Learned estimates of DFT results for known or invented materials:

ML-r2SCAN meta-GGA run on NbPt2 in contact with InP(110) finished: interfacial energy = 0.82 J/m²
ML-r2SCAN meta-GGA run on Al8C4N3 (space group C2/m) finished: intrinsic resistivity at 300 K = 40.5 μΩ cm
ML-r2SCAN meta-GGA run on Nb3MgSr4O12 (space group Im-3m) finished: predicted energy gap = 0.00 eV
ML-HSE06 + SOC run on junction between AlAs0.125P0.3125Sb0.5625 and In0.4375Al0.1875Ga0.375As0.375P0.625, coherently strained to (001)-oriented InP (remark: this method failed a lab check) finished: valence band offset ΔEv (positive if lower in the second layer) = 0.20 eV
ML-DFT (PBEsol) run on Ca2MgCu18As (space group R-3m), (10-14) surface finished: vacuum work function = 3.91 eV
ML-HSE06 + SOC run on AlAs0.5625Sb0.4375/Zn0.625Mg0.375Se0.75Te0.25 on In0.375Al0.625As(001) (remark: this method failed a lab check) finished: valence band offset ΔEv (positive if lower in the second layer) = 0.91 eV
ML-HSE06 + SOC run on junction between Hg0.625Cd0.375Te and CdTe, coherently strained to (001)-oriented Zn0.1875Cd0.8125Te (remark: this method failed a lab check) finished: conduction band offset ΔEc (positive if lower in the first layer) = 0.76 eV
ML-r2SCAN+rVV10 with HSE06 band edges run on BaO-terminated cubic perovskite-structured BaSnO3(001)–Fe(110) interface finished: electron barrier height = -0.62 eV